A fitted model's guesses for materials that may not exist (not simulated directly):

When Cu₃AlGeS₅ (No. 1) is calculated with ML-DFT-r2SCAN, the shear modulus is 37.5 GPa.

We ran ML-r2SCAN+rVV10 on a TaVB(0 0 1) slab (No. 63) and found that its work function is 3.93 eV.